hexagonal Hf6WBi2 (10-10) surface (space group No. 189); ML-r²SCAN; electron work function: 3.72 eV
orthorhombic Fe6Pd5Au (015) surface (space group No. 71); ML-r²SCAN; electron work function: 4.51 eV